Compound, Theory, Remark, Electron barrier from the first layer into the second [eV]
"β-Al1.25In0.5Ga0.25O3/β-Ga0.5Al1.5O3 heterojunction, pseudomorphic on β-Al1.5In0.25Ga0.25O3(010)", an ML model of a dielectric-dependent hybrid + SOC, this method failed a lab check, 1.20